Estimated by a model fitted to DFT

Compound & Functional & Remark & Interface separation energy [J/m²] \\
\hline
YGe$_{3}$(010) grown on BaH$_{2}$(100) & estimated r2SCAN+rVV10 & this method failed a lab check: work of separation & 1.4 \\
Ti$_{2}$C(100) grown on ZrSi(010) & estimated r2SCAN+rVV10 & - & 2.9 \\